Machine-learning estimates, not calculations

Task: estimate the ML-predicted HSE06 result for the (Hf_Zr + Cl_i) complex in monoclinic zirconium dioxide.
Answer: binding energy (positive if they attract) (between neutral defects) 0.03 eV

Q: What does ML-r2SCAN give for migration of the C_P–V_P pair in indium phosphide (F-43m) (zinc-blende, neutral charge state)?
A: The migration barrier is 2.31 eV.

Task: estimate the ML-HSE06 result for the (Ag_Mg + Se_O) complex in magnesium oxide (Fm-3m).
Answer: binding energy (positive if they attract) (Ag_Mg(-1) + Se_O(0) → Ag_Mg–Se_O(-1)) 0.45 eV

Q: What does ML-HSE06 give for Li on Al's site next to Y on Al's site in α-Al2O3 (R-3c) (remark: shallow levels aren't counted)?
A: The transition level above valence band (0/-1) is 1.4 eV.

Task: estimate the ML-predicted HSE06 result for migration of the Ru_Si–V_Si pair in silicon carbide (P63mc) (4H, neutral charge state).
Answer: migration barrier 5.36 eV

Q: What does ML-predicted HSE06 give for Sn migration by the interstitial mechanism in LaAlO3 (R-3c) (rhombohedral, charge 0)?
A: The migration barrier is 1.03 eV.

Task: estimate the estimated HSE06 result for the (Cr_i + Cr_i) complex in ferroelectric orthorhombic hafnia (remark: shallow levels aren't counted).
Answer: transition level above valence band (+2/+1) 3.49 eV

Q: What does ML-estimated HSE06 give for Zn on B's site next to interstitial C in c-BN (remark: shallow levels aren't counted)?
A: The transition level above valence band (-2/-3) is 5.33 eV.